Machine-learning estimates

## CsRbGa2I8 [P3, trigonal]
ML-r2SCAN+rVV10 results
hole mass: 3.8 m_e

## Zn2BiNbO6 [Fm-3m, cubic]
ML-r²SCAN results
hole mass: 1.13 m_e

## PbCPH6Br3 [Pm], carriers: both
ML-HSE06 with spin-orbit coupling where it matters, averaged at 300 K results
mean hole mass in HSE06: 0.223 mₑ

## TlAlF4 [P4/mbm, tetragonal]
ML-r2SCAN+rVV10 results
hole mass: 1.83 m_e

## TlGeBr2F [Cm]
ML-r2SCAN+rVV10 results
hole mass: 0.306 m_e

## La4Mn3TiO12 [P-1]
ML-r2SCAN+U results
hole mass: 0.88 m_e

## NbO(AsO4) [Cc]
ML-r²SCAN results
hole mass: 4.0 m_e

## Tl2VCl5 [P4/mmm, tetragonal]
ML-r2SCAN+U+rVV10 results
hole mass: 3.9 m_e